Estimates for ideal, clean interfaces

[ML-estimated r2SCAN+rVV10] Fm-3m TaN(100) on Pm-3m YAg(100): work of separation = 3.05 J/m^2
[ML-estimated r2SCAN+rVV10] Ho (10-11) on an YSi (111) substrate: work of separation = 2.16 J/m^2
[ML-estimated r2SCAN+rVV10] Pd (100) on a ScVO4 (101) substrate (remark: this method failed a lab check: work of separation): work of separation = 1.16 J/m^2
[ML-estimated r2SCAN+rVV10] Fm-3m CdO(100) on P4/mbm RbAlF4(001): work of separation = 0.18 J/m^2
[ML-estimated r2SCAN+rVV10] SrMg2As2 (10-11) on a PbTe (111) substrate: work of separation = 0.62 J/m^2
[ML-estimated r2SCAN+rVV10] YSi (111) on an InSb (110) substrate (remark: this method failed a lab check: work of separation): work of separation = 1.09 J/m^2
[ML-estimated r2SCAN+rVV10] YbIn (110) on a Na2PtO2 (010) substrate (remark: this method failed a lab check: work of separation): work of separation = 1.34 J/m^2
[ML-estimated r2SCAN+rVV10] Sr (0001) on a Bi2O2Te (101) substrate (remark: this method failed a lab check: work of separation): work of separation = 1.82 J/m^2
[ML-estimated r2SCAN+rVV10] Im-3m K(100) on Cmcm Sr3Sn2O7(100) (remark: this method failed a lab check: work of separation): work of separation = 0.3 J/m^2
[ML-estimated r2SCAN+rVV10] Fd-3m ZrMo2(111) on Fm-3m Na2Se(111) (remark: this method failed a lab check: work of separation): work of separation = 1.13 J/m^2
[ML-estimated r2SCAN+rVV10] Ba3Nb2O8 (0001) on a RbAlF4 (100) substrate: work of separation = 0.51 J/m^2
[ML-estimated r2SCAN+rVV10] TiSi (110) on a TiSe (10-10) substrate: work of separation = 1.73 J/m^2